Output of a DFT surrogate

an ML model of a dielectric-dependent hybrid with spin–orbit coupling predicts that the interface of β-AlGaO3 with β-(Al0.375Ga0.625)2O3, strained to β-Al1.25In0.25Ga0.5O3 (010) (remark: this method failed a lab check) has a valence band offset ΔEv (positive if lower in the second layer) of -0.03 eV.

ML-r2SCAN+rVV10 with HSE06 band edges predicts that sulfur on the aluminum site (S_Al) in Al2TeS2 (Cc) (remark: further charges may be stable) has an acceptor level (−/0) above Ev of 1.23 eV.

ML-HSE06 predicts that Te vacancy in Sc2TeSe2 (Immm) (remark: further charges may be stable) has a donor level (0/+) above Ev of 1.37 eV.

ML-r2SCAN predicts that yttrium iridium vanadium oxide (YIrVO) (P4/nmm) has a plasma frequency ωp of 3.41 eV.